| Compound | Space group | Case | Functional | Remark | Result |
|---|---|---|---|---|---|
| Ge1 S4 Zn2 | I-42m | - | ML-r2SCAN | - | low-frequency dielectric constant 8 |
| lithium yttrium titanium nitride Li5YTiN4 | C2/c | (001) facet | ML-r2SCAN | - | ionization energy 3.2 eV |
| bismuth indium sulfide BiIn3S6 | Pnma | - | ML-r2SCAN+rVV10 | without LO-TO splitting | ω_max(Γ) 350 cm⁻¹ |
| lithium actinium bromide LiAcBr4 | Cmcm | - | ML-r2SCAN+rVV10 | - | CBM effective mass 0.9 mₑ |
| strontium zirconium oxide SrZrO3 | Pm-3m | Sr_Zr + Zr_Sr antisite pair, charge: 0 | ML-r2SCAN | - | formation energy of a close antisite pair 4.4 eV |
| (01-12)-oriented Ca1 Ge2 O6 Zn1 surface | R-3 | - | ML-r2SCAN | - | O adsorption energy (r2SCAN) 3.3 eV |
| Bi1 Sb2 | C2/m | - | ML-r2SCAN+rVV10 | - | rigidity modulus 20 GPa |
| Br26 Ca2 Hf6 K4 Sn3 | F222 | - | ML-r2SCAN | - | estimated energy band gap 1.2 eV |
| PbTi0.5Sn0.5O3/LaScO3 heterostructure on PbTiO3(001) | - | - | an ML model of a dielectric-dependent hybrid with spin–orbit coupling | this method failed a lab check | CBO (LaScO3 − PbSn0.5Ti0.5O3) 2.3 eV |
| crystalline CrTa gate on amorphous Al2O3, interfacial oxygen 2 nm⁻² | - | - | ML-r2SCAN | a learned potential made the glass; this method failed a lab check | effective work function (EWF) 4.0 eV |
| zirconium gold carbide Zr2AuC | Cmcm | - | ML-r2SCAN | - | formation energy per atom -0.8 eV/atom |
| intermetallic Ti3Co2Fe7 | R-3m | - | ML-r2SCAN | - | formation energy per atom -0.1 eV/atom |